Wherever a method is named below, the value is a machine-learned estimate of what it would give, not a calculation or measurement. Some random noise has been added.

We consider a single H interstitial sitting between the V film and the Si(110) surface (remark: an idealized interface), for which the ML-predicted r2SCAN segregation energy (best interface site versus semiconductor bulk, negative values favour pile-up) is about -1.6 eV.
With the ML-predicted r2SCAN functional, the interface segregation energy (referenced to the dopant inside the semiconductor, negative if the best interface site attracts it) for the Eu (bcc)/SiGe(001) interface with the Fe interstitial (remark: an idealized interface) works out to -2.82 eV.
Next is substitutional In on the Ge site at the interface of Ge(110) with an overlayer of TaSi2 (remark: an idealized interface), where ML-predicted r2SCAN puts the segregation energy (negative when the best interface site is more stable than a site inside the semiconductor) at -0.7 eV.
Applied to an extra Hf atom between lattice sites at an interface site in the TiIr/Si(001) stack (remark: an idealized interface), ML-predicted r2SCAN gives the interface segregation energy as -3.1 eV.
Based on ML-predicted r2SCAN, the segregation energy (minimum dopant energy over interface sites minus its energy within the semiconductor) for the Mn interstitial sitting between the Mo3Ga film and the Si(001) surface (remark: an idealized interface) is estimated at -2.3 eV.
ML-predicted r2SCAN dopant segregation energy (positive if the dopant prefers the semiconductor interior to every interface site) for a substitutional Zn atom at the interface of Nb6C5 on Si(111) (remark: an idealized interface): -2.2 eV.
For the Sn-on-Ge substitution placed at the Li-on-Ge(111) interface (remark: an idealized interface), the ML-predicted r2SCAN interface segregation energy (referenced to the dopant inside the semiconductor, negative if the best interface site attracts it) is -0.8 eV.
ML-predicted r2SCAN puts the interface segregation energy (lowest-energy interface site minus semiconductor bulk site) for interstitial Mo at the boundary between Si(001) and a film of amorphous Hf0.5Zr0.5O1.45N0.36 (remark: an idealized interface; a learned potential made the glass) at 0.1 eV.
